Machine-learning estimates, not calculations

At the ML-predicted r2SCAN+rVV10 level, the MgB₄(001) [Pnma]/CaZnF₄(001) [I4₁/a] interface shows a work of separation of 1.19 J/m². At the ML-predicted r2SCAN+rVV10 level, the YGe₃(010) [Cmcm]/CsBr(100) [Pm3̄m] interface (remark: this method failed a lab check: work of separation) shows a work of separation of 0.57 J/m². At the ML-predicted r2SCAN+rVV10 level, the Pd(100) [Fm3̄m]/Li₂O(111) [Fm3̄m] interface (remark: this method failed a lab check: work of separation) shows a work of separation of 1.02 J/m². According to ML-predicted r2SCAN+rVV10, the Co(111) [Fm3̄m]/PtTe₂(0001) [P3̄m1] interface has a work of separation of 1.75 J/m². According to ML-predicted r2SCAN+rVV10, YF₃(001) covered by Fe(110) (remark: this method failed a lab check: a work of adhesion's change between two substrates) has a work of separation of 0.92 J/m². According to ML-predicted r2SCAN+rVV10, the ZrTe(101̄1) [P6̄m2]/Ni₂Si(001) [Pnma] interface has a work of separation of 3.11 J/m². At the ML-predicted r2SCAN+rVV10 level, the Hf₃Ge(110) [P4₂/n]/WO₃(001) [P4/nmm] interface (remark: this method failed a lab check: work of separation) shows a work of separation of 3.47 J/m². According to ML-predicted r2SCAN+rVV10, the Pb(111) [Fm3̄m]/SrTiO₃(100) [Pm3̄m] interface (remark: this method failed a lab check: work of separation) has a work of separation of 0.59 J/m². At the ML-predicted r2SCAN+rVV10 level, the TaN(101̄0) [P6̄m2]/GdAlO₃(100) [Pnma] interface (remark: this method failed a lab check: work of separation) shows a work of separation of 1.52 J/m². According to ML-predicted r2SCAN+rVV10, the LaTaO₄(001) [P2₁/c]/La₃TaO₇(001) [Cmcm] interface has a work of separation of 1.83 J/m². At the ML-predicted r2SCAN+rVV10 level, the PbSe(100) [Fm3̄m]/FeGa₃(001) [P4₂/mnm] interface shows a work of separation of 0.95 J/m². According to ML-predicted r2SCAN+rVV10, the Ba₃In₂O₆(001) [I4/mmm]/TaBO₄(110) [I4₁/amd] interface has a work of separation of 0.9 J/m². At the ML-predicted r2SCAN+rVV10 level, I-43d Y2C3(110) on F-43m VFeSb(110) (remark: this method failed a lab check: work of separation) shows a work of separation of 2.84 J/m². According to ML-predicted r2SCAN+rVV10, P-62m Pd2Si(0001) on P63/mmc Tc(0001) has a work of separation of 3.88 J/m². According to ML-predicted r2SCAN+rVV10, the TiO₂(101) [I4₁/amd]/Sc₂S₃(001) [Fddd] interface has a work of separation of 1.12 J/m². According to ML-predicted r2SCAN+rVV10, Fd-3m PrMg2(110) on Pm-3m TmTl(110) has a work of separation of 1.96 J/m². At the ML-predicted r2SCAN+rVV10 level, the BaPd(010) [Cmcm]/Tm(0001) [P6₃/mmc] interface shows a work of separation of 1.43 J/m². According to ML-predicted r2SCAN+rVV10, the LiPd(101̄1) [P6̄m2]/Co₂FeAl(110) [Fm3̄m] interface has a work of separation of 2.83 J/m². At the ML-predicted r2SCAN+rVV10 level, the IrAs₃(100) [Im3̄]/Ba₂SnO₄(001) [I4/mmm] interface shows a work of separation of 0.66 J/m². At the ML-predicted r2SCAN+rVV10 level, the Fe(111) [Im3̄m]/YGe(010) [Cmcm] interface shows a work of separation of 2.9 J/m². According to ML-predicted r2SCAN+rVV10, Cmcm VB(010) on Im-3m Nb(110) has a work of separation of 5.3 J/m². According to ML-predicted r2SCAN+rVV10, the TiRu(110) [Pm3̄m]/TiO₂(100) [P4₂/mnm] interface (remark: this method failed a lab check: work of separation) has a work of separation of 2.12 J/m². At the ML-predicted r2SCAN+rVV10 level, Fm-3m Pb(100) on I4/mcm TiSb2(101) shows a work of separation of 1.02 J/m². At the ML-predicted r2SCAN+rVV10 level, the YIr₂(100) [Fd3̄m]/FeRh(110) [Pm3̄m] interface shows a work of separation of 3.94 J/m².